Estimated by a model fitted to DFT

Within ML-estimated HSE06, iron on the gallium site next to a phosphorus atom occupying an oxygen site in β-Ga2O3 is found to have a pair binding energy (Fe_Ga(0) + P_O(+3) → Fe_Ga–P_O(+3)) of 0.28 eV. A Cr atom at an interstitial site beside substitutional N on the O sublattice in baddeleyite-type HfO2 was studied in ML-predicted HSE06, where its binding energy of the complex formed via N_O(+2) + Cr_i(+3) → N_O–Cr_i(+5) equals -0.44 eV. Within ML-HSE06, the nearest-neighbour pair of the Cl_C substitutional defect and a single Au atom replacing Si in 3C-SiC is found to have a fixed-charge binding energy for Au_Si(-1) + Cl_C(+3) → Au_Si–Cl_C(+2) of 2.72 eV. A complex of substitutional Sr on the Ga site and the Ga-on-Zn substitution at nearest-neighbour separation in InGaZnO4 in P2/m (an ordered alloy) was studied in ML-predicted HSE06, where its binding energy (positive if they attract) (Ga_Zn(+1) + Sr_Ga(-1) → Ga_Zn–Sr_Ga(0)) equals 0.4 eV. An interstitial C atom and Sn substituting for Al on neighbouring sites in α-Al2O3 was studied in estimated HSE06, where its defect-pair binding energy for Sn_Al(-1) + C_i(-2) → Sn_Al–C_i(-3) equals 0.41 eV. S occupying one O site and substitutional Ga on the O site side by side in hafnon, HfSiO4 was studied in ML-HSE06, where its binding energy of the neutral pair equals 1.16 eV. Within ML-HSE06, the nearest-neighbour pair of Cu occupying one Ti site and Hf on the Ti sublattice in rutile (TiO2) is found to have an energy released by the reaction Cu_Ti(+1) + Hf_Ti(0) → Cu_Ti–Hf_Ti(+1) of 0.06 eV. An extra, interstitial copper atom beside phosphorus replacing an oxygen atom in α-quartz SiO2 was studied in estimated HSE06, where its complex binding energy for total charge +4 equals -1.53 eV. The Ni_i defect with interstitial C as its nearest neighbour in C in Fd-3m was studied in surrogate HSE06, where its binding energy for E_F pinned at the conduction band's bottom equals 2.95 eV. Within ML-estimated HSE06, Sc occupying one Zr site as a nearest neighbour of the C_Zr substitutional defect in monoclinic ZrO2 is found to have a binding energy at E_F = the host's own trapped hole's level of 0.57 eV. Tellurium substituting for fluorine next to a H_i interstitial in CaF2 in Fm-3m was studied in ML-estimated HSE06, where its binding energy (positive if they attract) (Te_F(-1) + H_i(+1) → Te_F–H_i(0)) equals 2.29 eV. Within estimated HSE06, a complex of phosphorus in place of one oxygen atom and antimony at a germanium site in rutile GeO2 is found to have a neutral binding energy of 2.22 eV. The nearest-neighbour pair of Re on the Si sublattice and the Sn-on-Si substitution in orthorhombic Si2N2O was studied in surrogate HSE06, where its binding energy of the neutral pair equals 0.26 eV. A hafnium atom occupying an oxygen site next to antimony substituting for hafnium in Hf0.5Zr0.5O2 in hafnia's polar orthorhombic form, with Hf and Zr in alternate (001) planes was studied in ML-predicted HSE06, where its binding energy of the complex formed via Hf_O(+2) + Sb_Hf(+1) → Hf_O–Sb_Hf(+3) equals 1.26 eV. Within ML-predicted HSE06, the nearest-neighbour configuration of Sn at a site normally held by Ga and the In_Ga substitutional defect in wurtzite GaN in P63mc is found to have a complex binding energy, In_Ga(0) + Sn_Ga(+1) → In_Ga–Sn_Ga(+1) of -0.02 eV. Within ML-HSE06, In substituting for Zr next to a single I atom replacing O in zircon (ZrSiO4) is found to have a pair binding energy (I_O(+2) + In_Zr(0) → I_O–In_Zr(+2)) of 1.43 eV. Nb at a site normally held by Al and the V_Al defect on neighbouring sites in rhombohedral LaAlO3 was studied in surrogate HSE06, where its binding energy of the complex formed via Nb_Al(0) + v_Al(-3) → Nb_Al–v_Al(-3) equals 0.18 eV. Li on Zn's site next to Zr on Zn's site in wurtzite ZnO was studied in surrogate HSE06, where its association energy for Li_Zn(-1) + Zr_Zn(+2) → Li_Zn–Zr_Zn(+1) equals 1.11 eV. Hf on B's site next to Sc on B's site in cubic BN was studied in ML-HSE06, where its neutral complex dissociation energy equals 0.61 eV. Within ML-HSE06, the K_i defect next to N at an interstitial site in rock-salt MgO is found to have a fixed-charge binding energy (q = 0) of 0.77 eV. A complex of B on the Be site and Ti in place of one Be atom in wurtzite BeO was studied in ML-estimated HSE06, where its pair binding energy (B_Be(-4) + Ti_Be(0) → B_Be–Ti_Be(-4)) equals 1.65 eV. Within ML-predicted HSE06, the As_Sr-Cd_Sr pair in tetragonal SrTiO3 in I4/mcm is found to have a neutral binding energy of 0.1 eV. The Fe_i-H_i pair in diamond cubic Si in Fd-3m was studied in estimated HSE06, where its binding energy with the Fermi level at mid-gap equals 1.07 eV. As on Ga's site next to a vacancy of As in zinc-blende GaAs was studied in ML-predicted HSE06, where its energy released by the reaction As_Ga(+1) + v_As(+1) → As_Ga–v_As(+2) equals 0.97 eV.